Surrogate-model predictions

With ML-estimated r2SCAN+rVV10, we obtain for CoPt(100) deposited on CuInTe2(110) (remark: this method failed a lab check: work of separation) a W_sep of 2 J m-2.

With ML-estimated r2SCAN+rVV10, we obtain for I4/mcm SrS2(112) on P21/c As2S3(010) a W_sep of 0.5 J m-2.

Calculations on Hf3Al3C5(0001) deposited on LaGa2(10-12) with ML-estimated r2SCAN+rVV10 yield a W_sep of 2.3 J m-2.

With ML-estimated r2SCAN+rVV10, we obtain for Nb3B4(001) deposited on BaF2(110) (remark: this method failed a lab check: work of separation) a W_sep of 0.8 J m-2.

With ML-estimated r2SCAN+rVV10, we obtain for a Ni(111)/TiO2(001) (brookite structure) stack (remark: this method failed a lab check: a work of adhesion's change between two substrates) a W_sep of 1.4 J m-2.

Calculations on NbFeSb(110) deposited on MnPS3(001) with ML-estimated r2SCAN+rVV10 yield a W_sep of 1.1 J m-2.

With ML-estimated r2SCAN+rVV10, we obtain for Ni2Si(101) deposited on NbIr(101) a W_sep of 4.1 J m-2.

With ML-estimated r2SCAN+rVV10, we obtain for TaRu(101) deposited on LuVO4(100) (remark: this method failed a lab check: work of separation) a W_sep of 1.8 J m-2.

With ML-estimated r2SCAN+rVV10, we obtain for NiB(010) deposited on Ca2Ge(001) (remark: this method failed a lab check: work of separation) a W_sep of 1.8 J m-2.

Calculations on a Mg(0001)/BaO(001) (rock salt type) stack with ML-estimated r2SCAN+rVV10 (remark: this method failed a lab check: a work of adhesion's change between two substrates) yield a W_sep of 0.6 J m-2.

With ML-estimated r2SCAN+rVV10, we obtain for Pm-3m YbIn(111) on P-3m1 CaMg2Sb2(10-11) (remark: this method failed a lab check: work of separation) a W_sep of 1 J m-2.

Calculations on Ni(111) deposited on LaBO3(100) with ML-estimated r2SCAN+rVV10 (remark: this method failed a lab check: work of separation) yield a W_sep of 1.3 J m-2.

Calculations on P4/mmm NbRu(110) on I4/mmm Ba2HfS4(001) with ML-estimated r2SCAN+rVV10 (remark: this method failed a lab check: work of separation) yield a W_sep of 1.5 J m-2.

Calculations on Au(111) deposited on ferroelectric orthorhombic ZrO2(110) with ML-estimated r2SCAN+rVV10 (remark: this method failed a lab check: work of separation) yield a W_sep of 1 J m-2.

Calculations on P63/mmc Zr(10-11) on Fm-3m ScN(100) with ML-estimated r2SCAN+rVV10 (remark: this method failed a lab check: work of separation) yield a W_sep of 2.5 J m-2.

Calculations on ZrRh3(111) deposited on MgNb2O6(100) with ML-estimated r2SCAN+rVV10 (remark: this method failed a lab check: work of separation) yield a W_sep of 1.7 J m-2.